# Neural-network predictions for possibly hypothetical materials

- LuTi₇N₈ (Fm-3m, No. 225), Lu_Ti–Ti_Lu double antisite, charge: 0: ML-r²SCAN energy to exchange two nearby atoms 0.01 eV